Surrogate-model predictions

compound & symmetry & case & method & result \\
\hline
SiC & - & +2 state of Bi atom at an interstitial site, 4H & estimated r2SCAN & hopping barrier for long-range diffusion 2.39 eV \\
SnO2 & P42/mnm & K on interstitial sites in charge state +1, rutile & ML-predicted r2SCAN & rate-limiting migration barrier 0.37 eV \\